## Mg3Cu2S3O [P-4], T = 300 K
ML-r²SCAN+rVV10 results
median free path (heat carriers): 17.5 nm